formula & symmetry & theory & P-wave velocity V$_{P}$ [km/s] \\
\hline
orthorhombic intermetallic Y$_{6}$Mg$_{5}$In & Cmmm & ML-DFT (r2SCAN) & 4.71 \\